Formula, Symmetry, Theory, Result
K2NpRuCl12, Cm, ML-r2SCAN+rVV10, splitting between the top valence band and the next same-spin band 0.062 eV
Al4V2Cd12Ga15Ni9, Pm-3m, ML-r2SCAN, reflectance at a wavelength of 633 nm 60.8 %
trigonal Cs6U3Ta3B4O26, "P3m1, #156", ML-r2SCAN+U shifted to the HSE06 gap, direct absorption edge (α = 10 μm⁻¹) 4.76 eV
monoclinic ZnAlSeS, "Cc, #9", ML-r2SCAN, second-order elastic constant C12 36 GPa
Ir3Ga2Al, P4/mmm, ML-r2SCAN, second-order elastic constant C13 201 GPa
hexagonal Cu6Bi2Te2Br9Cl10, "P6_3mc, #186", ML-r2SCAN with spin–orbit coupling, coefficient α of the linear-in-k spin splitting in the conduction band 0.1419 eV Å
orthorhombic AgMoO2(SbO4), "P2_12_12_1, #19", ML-r2SCAN, energy offset of the second conduction band from the first 0.01 eV
orthorhombic Hg2PdO4, "Pnma, #62", ML-r2SCAN, net spin moment 0.000 μB/atom